InGa3Al2 (P4/mmm), Al migration by the vacancy mechanism, path: the easiest / ML-r2SCAN on a learned potential's paths / migration barrier: 0.5 eV